Q: What does ML-r2SCAN meta-GGA give for Ta2Fe5Pt (No. 139)?
A: The reflectance (450 nm) is 55 %.